ML estimates (not simulated directly)

We ran ML-r²SCAN on amorphous Si78Al16Sr6 oxide (remark: a learned potential made the glass) and found that its static relative permittivity is 4.8. We ran ML-DFT-LDA on N₅AlB in No. 2 and found that its modulus of elasticity in shear is 37 GPa.